Surrogate-model predictions

Diffusion of interstitial antimony in rhombohedral LaAlO3 (1+ charge state) was studied in ML-estimated r²SCAN, where its migration barrier equals 1.07 eV.

Within ML-HSE, the carbon-silicon pair (C_i–Si_C) in C (Fd-3m, no. 227) is found to have a complex binding energy for Si_C⁰ + C_i²⁻ → (Si_C-C_i)²⁻ (> 0 is attractive) of 2.79 eV.

As on C's site next to interstitial Cr in 4H-SiC (P63mc) was studied in ML-estimated HSE, where its complex binding energy for As_C⁺ + Cr_i²⁺ → (As_C-Cr_i)³⁺ (> 0 is attractive) equals -0.78 eV.

Diffusion of the Be_Zn-V_Zn complex in zinc-blende ZnS (2- charge state) was studied in estimated HSE, where its migration barrier equals 1.52 eV.

Within ML-estimated r²SCAN, diffusion of the Mo_Sc-V_Sc complex in bixbyite Sc2O3 (neutral charge state) is found to have a migration barrier of 3.35 eV.

Te migration by the vacancy mechanism in ZrO2 (P21/c) (monoclinic, on O's site, paired with a vacancy of O, charge +2) was studied in ML-estimated r²SCAN, where its migration barrier equals 2.72 eV.

Within ML-predicted HSE, the sodium-molybdenum pair (Na_i–Mo_Ga) in beta-Ga2O3 is found to have a complex binding energy for Mo_Ga⁰ + Na_i⁺ → (Mo_Ga-Na_i)⁺ (> 0 is attractive) of 0.09 eV.

Within surrogate r²SCAN, diffusion of interstitial chlorine in MgO (1+ charge state) is found to have a migration barrier of 1.47 eV.

Within ML-predicted HSE, the zirconium-barium pair (Zr_Si–Ba_Si) in beta-Si3N4 (remark: shallow levels aren't counted) is found to have a (0/-) CTL above the VBM of 1.97 eV.

The tin-magnesium pair (Sn_Ga–Mg_Ga) in InGaZnO4 (P2/m, no. 10) (modeled as an ordered alloy) was studied in surrogate HSE, where its complex binding energy for E_F at the VBM (> 0 is attractive) equals 0.06 eV.

Diffusion of interstitial tantalum in ordered ferroelectric HfZrO4 (5+ charge state) was studied in ML-predicted HSE, where its migration barrier equals 2.49 eV.

The cobalt-hafnium pair (Co_i–Hf_Ga) in GaN was studied in surrogate HSE, where its complex binding energy for Hf_Ga⁺ + Co_i⁺ → (Hf_Ga-Co_i)²⁺ (> 0 is attractive) equals -0.36 eV.

Vanadium migration by the interstitial mechanism in La2O3 (P-3m1) (hexagonal, charge 0) was studied in ML-estimated HSE, where its migration barrier equals 1.3 eV.

Within estimated HSE, the sodium-silicon pair (Na_i–Si_Y) in cubic Y2O3 (remark: shallow levels aren't counted) is found to have a (3+/2+) CTL below the CBM of 5.23 eV.

Within surrogate HSE, the nickel-fluorine pair (Ni_i–F_i) in Ge is found to have a complex binding energy for E_F at midgap (> 0 is attractive) of 0.23 eV.

The nickel-molybdenum pair (Ni_Ge–Mo_Ge) in alpha-quartz GeO2 was studied in ML-HSE (remark: shallow levels aren't counted), where its (0/-) CTL above the VBM equals 4.02 eV.

Within ML-HSE, the iron-beryllium pair (Fe_Ti–Be_Ti) in tetragonal SrTiO3 (I4/mcm, no. 140) (remark: shallow levels aren't counted) is found to have a (2-/3-) CTL above the VBM of 1.02 eV.

Within ML-predicted HSE, the nickel-calcium pair (Ni_Hf–Ca_Hf) in monoclinic HfO2 (remark: shallow levels aren't counted) is found to have a (2-/3-) CTL above the VBM of 2.14 eV.

Within ML-HSE, the yttrium-selenium pair (Y_Si–Se_O) in low quartz (SiO2) is found to have a complex binding energy for Se_O⁺ + Y_Si⁰ → (Se_O-Y_Si)⁺ (> 0 is attractive) of 3.19 eV.

Within surrogate HSE, the platinum-germanium pair (Pt_Si–Ge_Si) in Si is found to have a complex binding energy for Ge_Si⁰ + Pt_Si²⁺ → (Ge_Si-Pt_Si)²⁺ (> 0 is attractive) of 0.01 eV.

P on In's site next to Re on In's site in bixbyite In2O3 (Ia-3) was studied in ML-predicted HSE (remark: shallow levels aren't counted), where its (5+/4+) CTL above the VBM equals 1.42 eV.

Within ML-predicted HSE, the chlorine-boron pair (Cl_P–B_In) in InP is found to have a complex binding energy for B_In⁰ + Cl_P²⁺ → (B_In-Cl_P)²⁺ (> 0 is attractive) of 0.33 eV.

The hydrogen-iron pair (H_i–Fe_i) in theta-Al2O3 (C2/m, no. 12) was studied in estimated HSE, where its complex binding energy for Fe_i³⁺ + H_i⁺ → (Fe_i-H_i)⁴⁺ (> 0 is attractive) equals -1.44 eV.

The manganese-germanium pair (Mn_Al–Ge_Al) in AlN was studied in ML-predicted HSE, where its complex binding energy for neutral pair from neutral constituents (> 0 is attractive) equals 3.54 eV.

Be on Zr's site next to S on O's site in ZrSiO4 (I41/amd) was studied in ML-estimated HSE, where its complex binding energy for neutral pair from neutral constituents (> 0 is attractive) equals 4.01 eV.

The fluorine-calcium pair (F_N–Ca_B) in h-BN (P63/mmc, no. 194) was studied in estimated HSE, where its complex binding energy for Ca_B⁻ + F_N⁺ → (Ca_B-F_N)⁰ (> 0 is attractive) equals 3.95 eV.

Within ML-predicted HSE, the nickel-vacancy pair (Ni_i–V_Sn) in cassiterite (SnO2) is found to have a complex binding energy for V_Sn⁰ + Ni_i⁺ → (V_Sn-Ni_i)⁺ (> 0 is attractive) of 3.63 eV.

The tungsten-magnesium pair (W_Si–Mg_Si) in Si2N2O (Cmc21, no. 36) was studied in ML-estimated HSE (remark: shallow levels aren't counted), where its (0/-) CTL above the VBM equals 3.55 eV.

Diffusion of interstitial phosphorus in cuprite Cu2O (5+ charge state) was studied in estimated r²SCAN, where its migration barrier equals 1.81 eV.

Within ML-predicted HSE, the tungsten-titanium pair (W_S–Ti_W) in 2H-WS2 (P63/mmc, no. 194) is found to have a complex binding energy for E_F at the VBM (> 0 is attractive) of 0.35 eV.